Estimated by a model fitted to DFT

formula	theory	remark	work of separation [J/m²]
cubic YPd₃(111) deposited on trigonal GeO₂(101̄0)	ML-r2SCAN+rVV10	this method failed a lab check: work of separation	3.09
I-42m Ag2ZnSnS4(001) on Pnnm InS(100)	ML-r2SCAN+rVV10	-	0.32
α-Al(111) deposited on cubic CsF(100)	ML-r2SCAN+rVV10	this method failed a lab check: work of separation	0.25
palmierite-type Sr₃V₂O₈(011̄2) deposited on tetragonal Ag₄SiO₄(101)	ML-r2SCAN+rVV10	-	0.92
trigonal La₂O₂S(0001) deposited on monoclinic LaNbO₄(221̄)	ML-r2SCAN+rVV10	-	1.2
Pm-3m Ti3AlN(110) on Fm-3m YSe(100)	ML-r2SCAN+rVV10	-	2.36
tetragonal zirconia-type HfO₂(001)/TiN(001) interface	ML-r2SCAN+rVV10	this method failed a lab check: a work of adhesion's change between two substrates	1.02
orthorhombic Bi₂S₃(100) deposited on rhombohedral LaCuO₂(011̄2)	ML-r2SCAN+rVV10	-	0.48
cubic V₃Sb(110) deposited on tetragonal AlInP₂(112) [zincblende (110)]	ML-r2SCAN+rVV10	this method failed a lab check: work of separation	3.75
β-W(110) deposited on trigonal GeO₂(101̄1)	ML-r2SCAN+rVV10	this method failed a lab check: work of separation	3.15
Pm-3m ScPt3(110) on P-43m Cu3VS4(110)	ML-r2SCAN+rVV10	this method failed a lab check: work of separation	2.12
Pm-3m FeNi3(111) on Im-3m K(111)	ML-r2SCAN+rVV10	-	1.23
cubic Laves phase YPt₂(110) deposited on hexagonal Zr₅Si₃(101̄0)	ML-r2SCAN+rVV10	-	4.33
cubic TaN(100) deposited on hexagonal Be(0001)	ML-r2SCAN+rVV10	-	2.62
hexagonal NaO(101̄0) deposited on tetragonal GeO₂(110)	ML-r2SCAN+rVV10	-	2.01
tetragonal Ni₃P(110) deposited on η′-Cu₆Sn₅(001)	ML-r2SCAN+rVV10	-	2.2
Pd(001) on OsO2(110) (rutile structure)	ML-r2SCAN+rVV10	this method has passed no lab check, and failed one on pairs that react	2.06
cubic Nb₃Sn(110) deposited on cubic Laves phase PrPt₂(110)	ML-r2SCAN+rVV10	-	4.67
rock-salt CdO(100) deposited on orthorhombic antiperovskite Ba₃GeO(010)	ML-r2SCAN+rVV10	-	0.95
Im-3m Ta(100) on P42/mnm SnO2(100)	ML-r2SCAN+rVV10	this method failed a lab check: work of separation	4.1
F-43m SiC(110) on P2/c ScTaO4(110)	ML-r2SCAN+rVV10	-	2.14
rhombohedral LiPb(101̄1) deposited on tetragonal BaHI(001)	ML-r2SCAN+rVV10	this method failed a lab check: work of separation	0.27
hexagonal MgB₂(0001) deposited on orthorhombic BaH₂(100)	ML-r2SCAN+rVV10	this method failed a lab check: work of separation	2.06
cubic Cu₃Au(111) deposited on tetragonal GeO₂(101)	ML-r2SCAN+rVV10	this method failed a lab check: work of separation	1.34